Source of all values: a machine-learned model estimating the named method's output, not calculations or measurements. Some random noise has been added.

Note that the ML-predicted HSE06 complex binding energy (sum of the two neutral formation energies minus that of the neutral pair) for the first-neighbour pair formed by the Au_i defect and the Hf-on-Si substitution in silicon is 2.4 eV.
In this work, the interstitial-to-cluster binding energy for one Cu atom in an interstitial position added to the vacancy-dopant cluster TeV in Si (Fd-3m) (remark: all defects neutral) at the ML-predicted HSE06 level is 3.5 eV.
If you need the bulk-to-interface transfer energy (dopant energy at the best interface site minus that in the semiconductor) for the B_Ge substitutional defect at the interface of TiSi2 on Ge(111) (remark: an idealized interface), ML-predicted r2SCAN gives -0.89 eV.
If you need the interstitial trapping energy for the defect in Ge (Fd-3m) made by adding S at an interstitial site to a vacancy whose nearest neighbours include one B (remark: all defects neutral), ML-predicted HSE06 gives about 3.8 eV.
At the ML-predicted r2SCAN level, the interfacial dopant segregation energy for one Se atom in place of a host Si atom located at the SiGe(001)/amorphous SrO boundary (remark: an idealized interface; a learned potential made the glass) is about -0.7 eV.
Entry for the Ag(001)/Sc2O3(110) (bixbyite structure) interface with O at an areal density of 8.1 nm^-2 (remark: not checked against measurements): ML-predicted r2SCAN film-substrate work of separation (including relaxation, with the impurity remaining on the surface where it is more stable) = 0.80 J/m².
